Estimates, from a fitted model

Table. ML-estimated atomic volume Ω [Å³ per atom].
YHSeO₅ 12.09
AgSeNO₂ 14.61
As₂Ni₁₅ 11.21
ErLa 33.4
Si₆H₄I₃SeF 23.7
CoBiC₃S₃ 20.3
strontium lanthanum magnesium oxide (Sr₂La₂MgO₆) 14.96
Rb₃Mo₂HLaO₁₃ 17.16
AgTeF5 15.32
Ta2Ti12S2F21 [P-1] 12.78
Cu₆VO₅Br 13.40
calcium molybdenum sulfide (Ca₂Mo₃S₈) 20.2
CsTaH₂Br₂O₉ 15.42
FeGa2 13.72
PbTe₀.₅Se₀.₃₅S₀.₁₄₇O₀.₀₀₃ 30.5
LiTa₃(BiSe₃)₄ 25.1